Predictions of a model fitted to DFT for possibly hypothetical materials

BaMo2O7 in P4/mmm, (100) face, from the bulk band edges by ML-r2SCAN meta-GGA → VBM depth below vacuum 7.47 eV
La(111) on SiO2(001) (α-cristobalite structure) by ML-r2SCAN+rVV10 with HSE06 band edges → n-type barrier height 2.47 eV
glassy As27Ge73 by ML-r2SCAN+D3 (remark: a learned potential made the glass) → E_form -0.08 eV per atom
ScPd on AlGaN2(0001) by ML-r2SCAN meta-GGA → specific interface energy γi 0.24 J m⁻²
AlAs0.3125P0.6875/ZnSe on GaAs(110) by ML-HSE06 + spin-orbit coupling (remark: this method failed a lab check) → hole barrier from AlAs0.3125P0.6875 into ZnSe 0.30 eV
ZnPuO4 in Pnc2, (210) face by ML-r2SCAN meta-GGA → VBM depth below vacuum 6.57 eV
NbGaCo2O6 in I-4m2 by ML-HSE06 hybrid DFT → low-frequency dielectric constant 21.3
CsNi4AuSc2O8 in R-3m by ML-GGA-PBEsol → bulk modulus B0 145 GPa
Ca2LaNbO6 in Pc, (010) surface by ML-r2SCAN+U+rVV10 → surface formation energy 1.32 J m⁻²
RbCeSnSe4 in P4/nbm, (100) face by ML-r2SCAN meta-GGA → VBM depth below vacuum 4.85 eV
K2Te in P6_3/mmc, (0001) face by ML-r2SCAN meta-GGA → VBM depth below vacuum 2.98 eV
PtAl2 on ZnO(0001) by ML-r2SCAN with HSE06 band edges (remark: this method failed a lab check) → n-type barrier height -0.84 eV
Ni dissolved in Ti at 500 K by ML-r2SCAN meta-GGA → grain-boundary segregation free energy ΔG_seg -0.63 eV
1L ZrS3 on a TiTe2 electrode by ML-r2SCAN+rVV10 with HSE06 band edges (remark: this method failed a lab check) → n-type barrier height 0.34 eV
amorphous Ta62W38 oxide by ML-r2SCAN with HSE06's shift (remark: a learned potential made the glass; this method failed a lab check) → predicted Tauc gap 4.14 eV
Sr6Ta3Ti2RuO9 in I4/mmm by ML-r2SCAN+rVV10 → intraband plasma frequency 2.75 eV